A fitted model's guesses for known or invented materials (not first-principles results):

* interface of β-Ga1.25Al0.75O3 with β-AlGaO3, pseudomorphic on β-Al1.25Ga0.75O3(−201): an ML model of a dielectric-dependent hybrid + spin-orbit coupling (remark: this method failed a lab check) CBO (β-AlGaO3 relative to β-Al0.75Ga1.25O3) 0.28 eV
* interface of PbTiO3 with LaSc0.5Ga0.5O3, pseudomorphic on KTaO3(001): an ML model of a dielectric-dependent hybrid + spin-orbit coupling (remark: this method failed a lab check) CBO (LaGa0.5Sc0.5O3 relative to PbTiO3) 3.08 eV
* interface of Ca0.5Sr0.5SnO3 with SrZrO3, pseudomorphic on LaScO3(001): an ML model of a dielectric-dependent hybrid + spin-orbit coupling (remark: this method failed a lab check) CBO (SrZrO3 relative to Sr0.5Ca0.5SnO3) 1.65 eV
* BiScO3/BiInO3 on NdScO3(001): an ML model of a dielectric-dependent hybrid + spin-orbit coupling (remark: this method failed a lab check) CBO (BiInO3 relative to BiScO3) 0.08 eV
* interface of BaTi0.75Sn0.25O3 with La0.5Bi0.5In0.5Lu0.5O3, pseudomorphic on La0.5Bi0.5In0.5Lu0.5O3(001): an ML model of a dielectric-dependent hybrid + spin-orbit coupling (remark: this method failed a lab check) CBO (La0.5Bi0.5In0.5Lu0.5O3 relative to BaSn0.25Ti0.75O3) 1.49 eV
* interface of β-Al1.25In0.25Ga0.5O3 with β-In0.5Al1.5O3, pseudomorphic on β-Al0.25Ga1.75O3(010): an ML model of a dielectric-dependent hybrid + spin-orbit coupling (remark: this method failed a lab check) CBO (β-Al1.5In0.5O3 relative to β-Al1.25In0.25Ga0.5O3) 0.04 eV
* interface of AgNbO3 with PbHfO3, pseudomorphic on LaAl0.75Ga0.25O3(001): an ML model of a dielectric-dependent hybrid + spin-orbit coupling (remark: this method failed a lab check) CBO (PbHfO3 relative to AgNbO3) 1.01 eV
* interface of Bi0.5Y0.5ScO3 with La0.5Y0.5Ga0.25Sc0.75O3, pseudomorphic on SrTiO3(001): an ML model of a dielectric-dependent hybrid + spin-orbit coupling (remark: this method failed a lab check) CBO (La0.5Y0.5Ga0.25Sc0.75O3 relative to Y0.5Bi0.5ScO3) 1.33 eV